Zn(10-10) contact to ML HfS2 by ML-r2SCAN+rVV10 with HSE06 band edges (remark: this method failed a lab check) → electron barrier 0.29 eV
PdBi2 contact to ML GaSe by ML-r2SCAN+rVV10 with HSE06 band edges (remark: this method failed a lab check) → electron barrier 0.51 eV
monolayer PtSe2 on VTe2 by ML-r2SCAN+rVV10 with HSE06 band edges (remark: this method failed a lab check) → electron barrier 0.81 eV
monolayer Bi2Te3 on Pb(100) by ML-r2SCAN+rVV10 with HSE06 band edges (remark: this method failed a lab check) → electron barrier -0.73 eV